All values below are estimates from a machine-learned model of what the named method would give, not calculations or measurements. Some random noise has been added.

For the amorphous ErLaO3/Si(001) heterointerface hosting the Cr_i defect (remark: an idealized interface; a learned potential made the glass), the interface segregation energy (referenced to the dopant inside the semiconductor, negative if the best interface site attracts it) at the estimated r2SCAN level of theory is -5.1 eV.
The short answer is that the estimated HSE06 association energy (energy released on pairing, with all species neutral) for Si (Fd-3m) with a single Pd atom replacing Si sitting right next to a substitutional O atom is 2.0 eV.
For a system consisting of the interface between In(101) and MgF2(110) (rutile structure) containing 10.1 Si atoms per square nanometre (remark: this method failed a lab check: a work of adhesion's change between two substrates), the estimated r2SCAN+rVV10 relaxed work of separation (impurity left on the energetically preferred surface) is 0.5 J/m2.
Modelling W(110) deposited over an amount of Zr equivalent to 0.83 ML on N-ended TaN(10-12) (tungsten carbide structure) (remark: not checked against measurements) with estimated r2SCAN, one finds that the work of separation after relaxation is 3.86 J/m².
Q: What is the estimated r2SCAN separation energy per unit area (after relaxation, impurity kept on the side that minimizes the energy) for Rh(111) on α-cristobalite-type SiO2(111) with H at a dose of 4.8e14 cm^-2 trapped beneath the film (remark: not checked against measurements)? A: 0.4 J/m².
For the interface segregation energy for S substituting for Si where alpha-FeSi2 (tetragonal) meets Si(001) (remark: an idealized interface), the estimated r2SCAN value is -1.4 eV.
The estimated r2SCAN result for the interface segregation energy (lowest-energy interface site minus semiconductor bulk site) of one P atom in place of a host Si atom at an interface site in the Li (bcc)/Si(111) stack (remark: an idealized interface) is about -1.1 eV.
Estimated r2SCAN+rVV10 predicts the relaxed adhesion energy (work per area to split the interface, minimized over which surface keeps the impurity) for the CuZn(110)-on-Ni2Si(210) (Co2Si structure) interface carrying N at an areal density of 3.2 nm^-2 (remark: this method has passed no lab check, and failed one on pairs that react) to be about 2.7 J/m2.
Evaluating the work of adhesion (energy per area to part the interface into relaxed surfaces, leaving the impurity where the energy is lower) for an interface holding H at an areal density of 9.7 nm^-2 between Y(0001) and Ta-ended CuAl2-type Ta2B(001) (remark: this method has passed no lab check, and failed one on pairs that react) with estimated r2SCAN+rVV10 gives 2.4 J/m2.
Note on Li at a site normally held by Si and an interstitial Fe atom on neighbouring sites in Si2N2O: neutral-pair binding energy with estimated HSE06 is 7.1 eV.
